Predictions of a model fitted to DFT for real and hypothetical materials (not simulated directly):

At the ML-r2SCAN level, LaZnAl (space group Imm2) (remark: without LO-TO splitting) shows a highest phonon wavenumber at q = 0 (without LO–TO splitting) of 255 cm-1.

According to ML-r2SCAN, VRh3 on CdZnTe2(110) has an energy per unit interface area of 0.96 J/m².

At the ML-r2SCAN level, the (100) CaAgBiF6 surface (space group P42nm, tetragonal) (from the bulk band edges) shows a valence band maximum below the vacuum level of 6.67 eV.

At the ML-r2SCAN level, magnesium metasilicate (space group Fmmm) (remark: without LO-TO splitting) shows a highest phonon wavenumber at q = 0 (without LO–TO splitting) of 1104 cm-1.

According to ML-r2SCAN+rVV10, a film of Pt(110) on AlSb(110), fit 2 (remark: this method failed a lab check) has a work of separation of 3.54 J/m².

According to ML-r2SCAN with HSE06's shift, amorphous 55.9K$_{2}$O–30.5SiO$_{2}$–13.6La$_{2}$O$_{3}$ (mol%) (remark: a learned potential made the glass; this method failed a lab check) has an estimated Tauc optical gap of 4.16 eV.

According to ML-r2SCAN, a neutral S-site vacancy (VS) in Rh$_{3}$Mo$_{2}$S$_{2}$ (space group R$\bar{3}$m) (under sulfur-rich conditions) has a ΔE$_{f}$ of 2.78 eV.

At the ML-r2SCAN level, SrLa$_{2}$Y$_{3}$Au$_{3}$N$_{3}$ (space group Cc) shows a bulk modulus B$_{0}$ of 86 GPa.

At the ML-r2SCAN+rVV10 level, Cs6Na3Ta3Se8S4 (space group P-1) shows an enthalpy of formation of -1.36 eV per atom.

According to ML-r2SCAN+rVV10, CaIn$_{2}$Bi$_{3}$ (space group C2/c) has an ω$_{p}$ of 4.45 eV.

According to ML-r2SCAN, the Ti$_{2}$AlC/β-Ga$_{2}$O$_{3}$(001) interface has an energy per unit interface area of -3.03 J/m².

At the ML-r2SCAN+rVV10 level, the (0001) facet of K$_{2}$NaAs (space group P6$_{3}$/mmc) shows a surface energy σ of 0.27 J/m².

According to ML-r2SCAN+rVV10, Na$_{4}$SiTe$_{5}$ (space group C2/c) has a modulus of rigidity (G) of 8.5 GPa.

At the ML model of a dielectric-dependent hybrid + SOC level, β-(In$_{x}$Ga$_{1-x}$)$_{2}$O$_{3}$ (x = 0.25)/β-Al$_{1.25}$In$_{0.25}$Ga$_{0.5}$O$_{3}$ grown on β-Al$_{0.75}$In$_{0.25}$GaO$_{3}$(001) (remark: this method failed a lab check) shows an E$_{v}$(β-In$_{0.5}$Ga$_{1.5}$O$_{3}$) - E$_{v}$(β-Al$_{1.25}$In$_{0.25}$Ga$_{0.5}$O$_{3}$) of 0.37 eV.

At the ML-r2SCAN level, BaFe$_{4}$Sb$_{12}$ (space group Im$\bar{3}$) shows a mean linear CTE at 300 K of 12.4 10⁻⁶/K.

According to ML-HSE06, Sr2Al2SiO7 (space group P21) (remark: without LO-TO splitting) has a highest phonon wavenumber at q = 0 (without LO–TO splitting) of 1011 cm-1.

According to ML-r2SCAN, BaZnNi5PtRh3 (space group Pm) has an estimated E$_{g}$ of 0.00 eV.

According to ML-r2SCAN, the YZn/CdS(000$\bar{1}$) interface has an energy per unit interface area of -2.31 J/m².

According to ML-r2SCAN+rVV10, a film of tetragonal MoO$_{2}$(100) on AlInN$_{2}$(100) [wurtzite (11-20)] (remark: this method failed a lab check) has a work of separation of 1.70 J/m².

At the ML-r2SCAN level, Ti$_{2}$AlSi$_{3}$ (space group P4mm) shows a bulk modulus B$_{0}$ of 136 GPa.

According to ML-r2SCAN with HSE06 band edges, the HfMo$_{2}$/InAlP$_{2}$(001) interface (remark: this method failed a lab check) has a Schottky barrier Φ$_{n}$ of 0.95 eV.

According to ML-HSE06, ZnSeO4 (space group F-43m) has an enthalpy of formation of -0.90 eV per atom.

At the ML-r2SCAN level, ScCo$_{2}$Ge$_{2}$ (space group I4/mmm) shows an ω$_{p}$ of 3.62 eV.

At the ML-r2SCAN level, Ni$_{7}$CdO$_{8}$ (space group R$\bar{3}$m) (temperature: 300) shows an average lattice thermal conductivity κ$_{L}$ at 300 K without isotope scattering (Boltzmann transport equation, r2SCAN) of 12.8 W/m·K.